Properties predicted by machine learning.

According to ML-RPBE, the (10-11) surface of CsIn6Tc2Ni4Au3 (No. 166) has an energy of hydrogen adsorption with the revised Perdew–Burke–Ernzerhof (RPBE) functional of -0.28 eV.
At the ML-RPBE level, the (01-18) surface of FeCo5Al4 (No. 166) shows an energy of hydrogen adsorption with the revised Perdew–Burke–Ernzerhof (RPBE) functional of -0.62 eV.
At the ML-RPBE level, the (100) surface of Zn4O(AsO4)2 (P21/c) shows a CH3 adsorption energy (RPBE) of 1.33 eV.
According to ML-RPBE, the (0001) surface of VCr3B8 (R-3m) has an energy of hydrogen adsorption with the revised Perdew–Burke–Ernzerhof (RPBE) functional of -0.66 eV.
At the ML-RPBE level, the (1 1 1) surface of TbZrPt6 (No. 225) shows an energy of oxygen adsorption with the revised Perdew–Burke–Ernzerhof (RPBE) functional of 0.26 eV.
According to an ML model of the study of adsorption in HSE06 (starting from r2SCAN+rVV10's structures), the (1 0 2) surface of ordered CuCd0.5Zn0.5S2 (No. 121) has a HSE06-calculated sulfur adsorption energy ΔE_S of 0.54 eV.
At the ML-r2SCAN level, the (0001) surface of Ba5In3Ga2Sn (No. 187) shows a ΔE_NH3* (r2SCAN) of -0.63 eV.
At the ML-RPBE level, the (3 3 1) surface of LiRh2Bi (No. 225) shows an energy of hydrogen adsorption with the revised Perdew–Burke–Ernzerhof (RPBE) functional of -0.62 eV.
At the ML-RPBE level, the (1 1 1) surface of Ni3IrN (No. 221) shows an OH adsorption energy (RPBE) of -0.02 eV.
According to an ML model of the study of adsorption in HSE06+D4 (starting from r2SCAN's structures), the (1 1 -3) surface of RhAu2Mg3 (No. 12) has a ΔE_ads(OH) at the HSE06-D4 level of -1.11 eV.
According to an ML model of the study of adsorption in HSE06 (starting from r2SCAN+rVV10's structures), the (11-20) surface of Y4Pd3In (No. 166) has a HSE06 adsorption energy of CO of -1.43 eV.
According to ML-r2SCAN, the (0001) surface of TaW30N48 (No. 162) has a ΔE_H* (r2SCAN) of -1.25 eV.
At the ML-r2SCAN level, the (10-10) surface of Nb6AsSeS6 (No. 174) shows a ΔE_N* (r2SCAN) of -1.68 eV.
According to ML-RPBE, the (1 0 0) surface of MgLiRh5CuAu4In20 (No. 8) has a CO adsorption energy (RPBE) of -1.28 eV.
According to ML-RPBE, the (1 0 0) surface of titanium monosilicide (No. 62) has an energy of hydrogen adsorption with the revised Perdew–Burke–Ernzerhof (RPBE) functional of -0.22 eV.
According to ML-RPBE, the (0 4 1) surface of Ca3Ag (No. 63) has an energy of hydrogen adsorption with the revised Perdew–Burke–Ernzerhof (RPBE) functional of -0.57 eV.